All values below are estimates from a machine-learned model of what the named method would give, not calculations or measurements. Some random noise has been added.

The ML-estimated r2SCAN segregation energy (best interface site versus semiconductor bulk, negative values favour pile-up) for the Ti3Pd5 (relaxed from COD 1522190)/Si(110) heterointerface hosting the Cl interstitial (remark: an idealized interface) is about -3.0 eV.
Evaluating the separation energy per unit area (after relaxation, impurity kept on the side that minimizes the energy) for rock salt-type NaF(001) coated with V(110), with 1.6e14 F atoms per square centimetre at the boundary (remark: this method failed a lab check: a work of adhesion's change between two substrates) with ML-estimated r2SCAN+rVV10 gives 0.71 J/m².
For the pair dissociation energy (energy needed to split the neutral pair into isolated neutral defects) for interstitial Sc as a nearest neighbour of the Bi-on-N substitution in cubic BN, the ML-estimated HSE06 value is 0.7 eV.
The work of separation (relaxed separated slabs minus the joined interface, per unit area, with the impurity on its preferred side) that ML-estimated r2SCAN assigns to an interface holding 3.0 atoms of Al per square nanometre between Re(0001) and Hf-ended orthorhombic perovskite-type SrHfO3(010) (remark: not checked against measurements) is about 1.55 J/m2.
The ML-estimated r2SCAN data give the segregation energy per atom (most stable interface position minus a position inside the semiconductor) for the TiAl3 (D022)/Si(111) interface with Sb at a site normally held by Si (remark: an idealized interface) as -1.26 eV.
With ML-estimated r2SCAN+rVV10, the film-substrate work of separation (including relaxation, with the impurity remaining on the surface where it is more stable) for the CuAu(101)/Ti-ended aluminium diboride-type TiB2(0001) boundary decorated with 3.2 atoms of Mn per square nanometre (remark: this method has passed no lab check, and failed one on pairs that react) is 3.86 J/m2.
Note on an extra Pt atom between lattice sites located at the Si(111)/ZrC (rock salt) boundary (remark: an idealized interface): segregation energy (minimum dopant energy over interface sites minus its energy within the semiconductor) with ML-estimated r2SCAN is about -1.8 eV.
The value we adopt for the ML-estimated HSE06 neutral-pair binding energy of interstitial Zn immediately neighbouring Ni at a site normally held by Sr in SrTiO3 (I4/mcm) is 3.0 eV.
For an interstitial Pd atom attached to a complex of one vacancy and two Sn on adjoining lattice sites in silicon, we find the ML-estimated HSE06 interstitial binding energy (relative to the existing neutral cluster and a distant neutral interstitial, positive if bound) to be 3.10 eV.
Within ML-estimated r2SCAN, the dopant segregation energy (best interface site relative to the semiconductor interior, negative if the interface is preferred) for interstitial Mn located at the SiGe(001)/NiSi2 (fluorite type) boundary (remark: an idealized interface) comes to -4.07 eV.
This section concerns V2C(111) (ζ-Fe2N structure) coated with Cu(001), with N at an areal density of 9.0 nm^-2 at the boundary (remark: this method has passed no lab check, and failed one on pairs that react), whose relaxed interfacial work of separation in ML-estimated r2SCAN+rVV10 is 1.54 J/m².
The entry for As occupying one O site immediately neighbouring P on the O sublattice in In2O3 (Ia-3) records the ML-estimated HSE06 pair dissociation energy (energy needed to split the neutral pair into isolated neutral defects) as 0.29 eV.
Note that the ML-estimated HSE06 neutral binding energy (referenced to the two isolated neutral defects, positive if pairing is favoured) for the 1NN complex of the C_N substitutional defect with the Br_N substitutional defect in Si3N4 is about 4.5 eV.
For an extra Li atom between lattice sites at the interface of Si(110) with an overlayer of NbPt2 (remark: an idealized interface), ML-estimated r2SCAN gives the best-site segregation energy (interface minus semiconductor interior) as about -1.2 eV.
For an overlayer of W(110) on WSi2(101) (molybdenum disilicide structure) with 8.6 atoms/nm² of Cl at the buried interface (remark: not checked against measurements), ML-estimated r2SCAN gives the interfacial work of separation (both surfaces relaxed, impurity retained by the one that binds it more strongly) as 0.03 J/m².
When a monovacancy with two As and two Te substituted in its first shell in germanium (remark: all defects neutral) is treated with ML-estimated HSE06, the total vacancy-dopant binding energy is 7.5 eV.
